Pd(111) on RhSi(001) (FeSi structure) / ML-r²SCAN+rVV10 (remark: this method failed a lab check) / work of separation 3.78 J/m²
rhodium(001)/tin monoxide (001) interface / ML-r²SCAN+rVV10 (remark: this method failed a lab check) / work of separation 2.54 J/m²
cobalt aluminide (110)/sodium tantalate (010) interface / ML-r²SCAN+rVV10 (remark: this method failed a lab check) / work of separation 0.63 J/m²
TiN(001) on Mo-ended MoC(0001) (tungsten carbide structure) / ML-r²SCAN+rVV10 (remark: this method failed a lab check) / work of separation 2.71 J/m²
platinum(111)/Ta-terminated ε-TaN-type tantalum nitride (0001) interface / ML-r²SCAN+rVV10 (remark: this method failed a lab check) / work of separation 6.32 J/m²
osmium(0001)/yttrium phosphate (100) interface / ML-r²SCAN+rVV10 (remark: this method failed a lab check) / work of separation 0.91 J/m²
scandium(0001)/TaN-terminated ditantalum nitride (10−11) interface / ML-r²SCAN+rVV10 (remark: this method failed a lab check) / work of separation 3.64 J/m²
Ag(001) on Co-ended CoSi(111) (FeSi structure) / ML-r²SCAN+rVV10 (remark: this method failed a lab check) / work of separation 2.27 J/m²
barium(110)/Mo-terminated strontium molybdate(IV) (001) interface / ML-r²SCAN+rVV10 (remark: this method failed a lab check) / work of separation 2.10 J/m²
Al(111) on TaN-ended Ta2N(11−21) (ε-Fe2N structure) / ML-r²SCAN+rVV10 (remark: this method failed a lab check) / work of separation 3.09 J/m²
lanthanum(111)/cadmium fluoride (110) interface / ML-r²SCAN+rVV10 (remark: this method failed a lab check) / work of separation 2.84 J/m²
strontium(001)/Ti-terminated Ti2AlC(0001) interface / ML-r²SCAN+rVV10 (remark: this method failed a lab check) / work of separation 1.75 J/m²
iridium(001)/strontium hafnate (001) interface / ML-r²SCAN+rVV10 (remark: this method failed a lab check) / work of separation 1.99 J/m²
Pt(111) on ZrN(110) (rock salt structure) / ML-r²SCAN+rVV10 (remark: this method failed a lab check) / work of separation 4.19 J/m²
Os(0001) on ZrN(110) (rock salt structure) / ML-r²SCAN+rVV10 (remark: this method failed a lab check) / work of separation 3.99 J/m²
strontium(001)/gallium phosphate (01−12) interface / ML-r²SCAN+rVV10 (remark: this method failed a lab check) / work of separation 2.18 J/m²
iridium(111)/Ti-terminated Ti2AlN(0001) interface / ML-r²SCAN+rVV10 (remark: this method failed a lab check) / work of separation 6.58 J/m²
tin(100)/aluminum fluoride (11−20) interface / ML-r²SCAN+rVV10 (remark: this method failed a lab check) / work of separation 0.23 J/m²
palladium(111)/titanium monosilicide (001) interface / ML-r²SCAN+rVV10 (remark: this method failed a lab check) / work of separation 4.33 J/m²
Cu3Au(111)/lithium fluoride (110) interface / ML-r²SCAN+rVV10 (remark: this method failed a lab check) / work of separation 0.54 J/m²
aluminum(001)/MoSi-terminated trimolybdenum silicide (001) interface / ML-r²SCAN+rVV10 (remark: this method failed a lab check) / work of separation 3.36 J/m²
Co(0001) on W2C(111) (ζ-Fe2N structure) / ML-r²SCAN+rVV10 (remark: this method failed a lab check) / work of separation 3.82 J/m²
niobium(110)/lithium tantalate (10−10) interface / ML-r²SCAN+rVV10 (remark: this method failed a lab check) / work of separation 1.99 J/m²
scandium(0001)/rutile-type titanium dioxide (100) interface / ML-r²SCAN+rVV10 (remark: this method failed a lab check) / work of separation 3.16 J/m²